# Machine-learning estimates for known or invented materials (not simulated directly)

YNiIr2 (P4/mmm), (111) surface; ML-DFT-LDA; workfunction 4.20 eV
(001) Y4SiN4 surface (P4/nmm); ML-r2SCAN+rVV10; workfunction 2.45 eV